{"formula": "In₀.₁₂₅Al₀.₈₇₅As₀.₈₇₅P₀.₁₂₅–InₓGa₁₋ₓAs (x = 0.9375) heterointerface, (001) orientation, at the in-plane lattice constant of InP₀.₆₂₅Sb₀.₃₇₅", "xc": "ML-HSE06 + SOC", "remark": "this method failed a lab check", "valence band offset ΔEv (positive if lower in the second layer) [eV]": -0.16}
{"formula": "InₓGa₁₋ₓSb (x = 0.375)–In₀.₇₅Ga₀.₂₅As₀.₈₇₅P₀.₁₂₅ heterointerface, (001) orientation, at the in-plane lattice constant of InP", "xc": "ML-HSE06 + SOC", "remark": "this method failed a lab check", "valence band offset ΔEv (positive if lower in the second layer) [eV]": 0.99}
{"formula": "C₁₄H₈N₆O₄Ti", "sg": "P2₁2₁2", "xc": "ML-r²SCAN+rVV10", "hole mass [m0]": 5.9}
{"formula": "Pb₅SnMn₄O₁₅", "sg": "Cmm2", "case": "oxygen-site vacancy", "xc": "ML-DD-RSH-CAM", "remark": "further charges may be stable", "(1+/0) level relative to the valence band maximum [eV]": 1.88}
{"formula": "Ba5Sr3SnSb3Au3", "sg": "C2221", "case": "Sr vacancy", "xc": "ML-DD-RSH-CAM", "remark": "further charges may be stable", "(1+/0) level relative to the valence band maximum [eV]": 0.02}
{"formula": "Hf2Cu on Si(110), with segregated Al", "xc": "ML-r2SCAN", "interface energy per unit area [J/m²]": 0.01}
{"formula": "Ca₂SnO₄", "sg": "Pbam", "case": "substitutional indium on the tin site", "xc": "ML-r²SCAN with HSE06 band edges", "remark": "further charges may be stable", "(1+/0) level relative to the valence band maximum [eV]": 0.69}
{"formula": "Nb₃N", "sg": "Pnma", "xc": "ML-LDA", "bulk modulus B [GPa]": 246}
{"formula": "hexagonal CdS(101̄0) on top of hexagonal MoSe₂(0001)", "xc": "ML-r²SCAN+rVV10 with HSE06 band edges", "valence band offset ΔEv (positive if lower in the substrate) [eV]": -0.95}
{"formula": "Zr2RuH5", "sg": "I4/m", "case": "(121) surface", "xc": "ML-r2SCAN", "vacuum work function [eV]": 3.77}
{"formula": "KSbBrF₃", "sg": "P1̄", "xc": "ML-r²SCAN+rVV10", "estimated band gap Eg [eV]": 4.25}
{"formula": "ordered CdW₀.₅Mo₀.₅O₄", "sg": "I4̄", "case": "(1 1 0) surface plane", "xc": "ML-r2SCAN", "surface energy [J/m²]": 0.61}
{"formula": "Al", "sg": "P6/mmm", "case": "dilute-limit Y incorporation", "xc": "ML-r2SCAN", "heat of solution with respect to the pure elemental solute [eV]": -0.82}
{"formula": "CaZn₃Se₄", "sg": "P4̄3m", "xc": "ML-r²SCAN+rVV10", "mean κ_lat at 300 K with no phonon–isotope scattering (r2SCAN phonon BTE) [W/(m·K)]": 3.7}
{"formula": "a-La₀.₆₃Al₀.₃₇O₁.₅", "xc": "ML-r2SCAN", "remark": "a learned potential made the glass", "static relative permittivity εr": 19.8}
{"formula": "a-ZrSiAlOxNy (Zr:Si:Al = 43:31:26, O:N = 75:25)", "xc": "ML-r²SCAN+rVV10", "remark": "a learned potential made the glass", "energy of formation ΔEf [eV per atom]": -2.80}